Predictions of a model fitted to DFT (not simulated directly):

O6TeW (space group Fm-3m), (110)-oriented surface, from the bulk band edges by ML-r²SCAN+U -> ionization energy 9.32 eV
SiO2/HfO2 (amorphous, oxide dipole layer with Dy/Sn = 50/50, Dy + Sn dose: 3.6×10¹⁴ atoms/cm²) by ML-r2SCAN (remark: a learned potential made the glass; this method failed a lab check; the HfO2 is largely crystalline) -> threshold shift -0.201 V
Ba9Ge8Se4I6 (space group P21), S on I's site by ML-r²SCAN+rVV10 with HSE06 band edges (remark: further charges may be stable) -> transition level above valence band (0/-1) 0.17 eV
amorphous As32Sb21Se19Te28 by an ML model of a learned potential -> density 5.29 g/cm³
SiGe (110) covered by CaAg by ML-r²SCAN with HSE06 band edges (remark: this method failed a lab check) -> electron barrier 0.67 eV
A15 Mo, isolated Th impurity by ML-r2SCAN -> heat of solution from its element 2.19 eV
amorphous Hf94La6 oxide by ML-r²SCAN+rVV10 (remark: a learned potential made the glass) -> formation energy -3.75 eV/atom
IrAl on amorphous Al2O3 by ML-r2SCAN (remark: a learned potential made the glass; this method failed a lab check) -> effective work function 4.18 eV
Si/Si0.90625Ge0.09375 on Si(001) by ML-HSE06 with spin–orbit coupling (remark: this method failed a lab check) -> hole barrier from the first layer into the second -0.10 eV
Li4Nb3V4Bi2O17 (space group Cm) by ML-r²SCAN+U -> mean electron effective mass 3.7 m_e
AlInAs2 (100) [zincblende (110)] with a BaHI (001) overlayer by ML-r²SCAN+rVV10 with HSE06 band edges -> valence offset (film less substrate) -1.01 eV
TmTl (100) on a La2Zr2O7 (110) substrate by ML-r²SCAN+rVV10 (remark: this method failed a lab check) -> work of separation 1.60 J/m²
GeKS3Tl (space group Cc), (11-2)-oriented surface by ML-r²SCAN+rVV10 -> surface energy 0.34 J/m2
Cs2Cu6Se3S (space group P-3m1), (0001) surface by ML-r²SCAN+rVV10 -> surface energy 0.27 J/m2
Br12Cs4Na2YYb (space group P-3) by ML-r²SCAN+rVV10 -> static dielectric constant 7.3
K2Mn3O6Si (space group P31m) by ML-r²SCAN+U -> estimated band gap 1.96 eV
non-crystalline SiSbTeS (atomic ratio Si:Sb:Te:S = 33:24:34:9) by ML-r²SCAN+D3 (remark: a learned potential made the glass) -> formation energy 0.00 eV/atom
CHf5N4 (space group R-3m) by ML-r2SCAN -> formation energy -1.75 eV/atom
Sr5Sn2 (space group C2/m) by ML-r2SCAN -> estimated band gap 0.00 eV
GaAs (100) with a hexagonal MoS2 (0001) overlayer, fit 2 by ML-r²SCAN+rVV10 with HSE06 band edges -> valence offset (film less substrate) -0.94 eV
S3Ti (space group P2_1/m), H interstitial defect (H_i) by an ML model of the study of a defect (r²SCAN+rVV10, against HSE06's band edges) (remark: further charges may be stable) -> defect's formation energy in mid-gap, under the growth that favours it 1.44 eV
Al28Au16BNi4Zr7 (space group P3m1) by ML-r2SCAN -> plasma frequency 3.03 eV
AgCaIrY (space group P4mm) by ML-r2SCAN -> bulk modulus 71 GPa
amorphous Te26Si18S56 by ML-r²SCAN+D3 (remark: a learned potential made the glass) -> formation energy -0.35 eV/atom